# A fitted model's guesses for possibly hypothetical materials (not first-principles results)

With ML-r2SCAN+rVV10 with HSE06 band edges, we obtain for Na(110) deposited on ZrO2(−111) (baddeleyite structure) an n-SBH of 0.53 eV.
Calculations on Co3Hf in contact with ZrO2, with 7 interfacial O atoms per nm² with ML-DFT-r2SCAN (remark: a learned potential made the glass) yield an ideal work of separation with unrelaxed surfaces of 3.56 J/m².